Estimates, from a fitted model

Students should remember that TiBeIn<sub>2</sub>S<sub>6</sub> has an ML-estimated energy gap of 1.82 eV.

ML-estimated band gap (Na<sub>0.98</sub>Li<sub>0.02</sub>Br (Fm-3m)): 7.05 electron-volts

Zn<sub>6</sub>O<sub>5</sub>Cl<sub>2</sub> (RT): ML-estimated band gap E_g = 4.00 eV

As for Cd<sub>2.82</sub>Mn<sub>0.18</sub>Sb<sub>2</sub>, its ML-estimated band gap is 0.45 eV.

Table 1. Selected properties of La<sub>2</sub>CeAs<sub>2</sub>S<sub>7</sub>. ML-estimated band-gap energy: 2.02 electron volts

Rb<sub>4</sub>ZrTe<sub>4</sub> (P-1) | ML-estimated band gap | 2.4 eV

In contrast, Cs0.4Rb1.6HfCl6 has an ML-estimated band-gap energy of 5.47 electronvolts.

Short answer: ML-estimated bandgap of Nb<sub>2</sub>Mn<sub>2</sub>O<sub>7</sub> (space group C2/m) is 0.65 electron volts.